# Estimates from a network trained on simulations for known or invented materials (not calculations)

When FeS (space group R-3m) (at 300 K) is calculated with ML-r2SCAN+rVV10, the kL (no isotope scattering) is 5.8 W/(m·K).